compound & functional & shortest interfacial contact distance [Å] \\
\hline
cubic titanium nitride (100) on top of cubic lead sulfide (100), coincidence cell 2 & ML-r2SCAN+rVV10 & 2.72 \\
hexagonal ThIr$_5$(0001) on top of cubic lead selenide (100) & ML-r2SCAN+rVV10 & 2.47 \\